ML estimates (not calculations).

[ML-r2SCAN] CdAgF3 [Pnma]: predicted band gap E_g = 1.50 eV
[ML-r2SCAN with HSE06 band edges] barium fluosilicate (BaSiF6) [R-3m], Se substituting for F (remark: further charges may be stable): donor level (+/0) above E_v = 3.42 eV
[an ML model of the study of adsorption in HSE06 (starting from r2SCAN's structures)] AlCuFe6C(110) surface [F-43m]: energy of adsorption of CO from the Heyd–Scuseria–Ernzerhof (HSE06) functional = -1.94 eV
[ML-r2SCAN] AlZr7Si14Ge2 [P-1]: modulus of rigidity (G) = 101 GPa
[ML-r2SCAN] glassy cobalt-niobium-hafnium (66 at.% Co, 18 at.% Nb and 16 at.% Hf) (remark: a learned potential made the glass): volumetric mass density = 10.32 g/cc
[ML-r2SCAN] Y6MgCr6Ga8Si2 [Amm2]: predicted band gap E_g = 0.00 eV
[ML-r2SCAN] Pd3Ta on amorphous ZrO2 (remark: a learned potential made the glass): ideal work of separation with unrelaxed surfaces = 1.71 J/m^2
[ML-r2SCAN+rVV10] germanium-arsenic-tellurium-sulfur glass (19 at.% Ge, 20 at.% As, 40 at.% Te and 21 at.% S) (remark: a learned potential made the glass): Young's modulus of elasticity = 20.1 GPa
[ML-RPBE] La8Al7GaSi16 [P63/mmc], (11-24) surface: H adsorption energy (RPBE) = -0.32 eV
[ML-r2SCAN+rVV10 with HSE06 band edges] trigonal Ag2F(10-10)/triclinic Ca2V2O7(100) interface (remark: this method failed a lab check): electron barrier height = 1.14 eV
[ML-r2SCAN+rVV10 with HSE06 band edges] Pd(111) on ThO2(111) (fluorite structure): electron barrier height = 3.15 eV
[ML-r2SCAN] Pd2IrNi10Al7La2 [Fmm2]: predicted band gap E_g = 0.00 eV